Output of a DFT surrogate for real and hypothetical materials (not first-principles results):

crystal & symmetry & theory & mean electron mass [m_e] \\
\hline
Ag$_{3}$Cl$_{12}$Fe$_{2}$K$_{3}$Na$_{2}$ & P-1, No. 2 & ML-r2SCAN+U+rVV10 & 9.8 \\
Hf$_{3}$La$_{2}$O$_{9}$ & C2/m, No. 12 & ML-r2SCAN+rVV10 & 1.04 \\
potassium hexachloroniobate(V) & C2/c, No. 15 & ML-r2SCAN+rVV10 & 4.1 \\
I$_{6}$Nb$_{2}$O$_{5}$W & C2, No. 5 & ML-HSE06 with spin-orbit coupling where it matters, over all directions & 1.19 \\
Ag$_{3}$LiO$_{2}$ & Ibam, No. 72 & ML-r²SCAN & 0.83 \\
Ta2H6AuC4Cl & P1 & ML-r2SCAN+rVV10 & 1.18 \\
InKSe$_{9}$Sn$_{3}$ & R-3m, No. 166 & ML-r²SCAN & 0.43 \\
AgBa$_{2}$Br$_{8}$Cs$_{2}$Li & Cc, No. 9 & ML-r2SCAN+rVV10 & 0.45 \\
Ca15In4Ni2Sb18 & P1 & ML-r2SCAN+rVV10 & 1.43 \\
potassium octahydrotriborate & Pmmn, No. 59 & ML-r2SCAN+rVV10 & 1.12 \\
Be$_{8}$Mg$_{3}$O$_{12}$Sr & P2$_{1}$, No. 4 & ML-r2SCAN, without spin-orbit coupling, over all directions & 0.54 \\
Ba$_{3}$IrO$_{8}$Zr & Pm, No. 6 & ML-r2SCAN+rVV10 & 3.1 \\